# Values estimated by a neural network for real and hypothetical materials

When Y2FeSbGe [Pmmn] is calculated with ML-r2SCAN, the elastic constant C33 is 138 GPa.
When CoNi3 [I4/mmm] is calculated with ML-r2SCAN, the elastic constant C33 is 302 GPa.
When Zr3Ir7Si4 [C2/m] is calculated with ML-r2SCAN, the elastic constant C33 is 408 GPa.
We ran ML-r2SCAN+rVV10 on Zr9ScCrCu12Te19 [I4/mmm] and found that its elastic constant C33 is 103 GPa.
When Y4Mg5In [C2/m] is calculated with ML-r2SCAN, the elastic constant C33 is 91 GPa.
When KYbV2O7 [P-1] is calculated with ML-r2SCAN, the elastic constant C33 is 88 GPa.
When BiMg2MnO6 [P2_1/c] is calculated with ML-r2SCAN, the elastic constant C33 is 248 GPa.
We ran ML-r2SCAN+rVV10 on K7CaLa8PS15 [R-3m] and found that its elastic constant C33 is 73 GPa.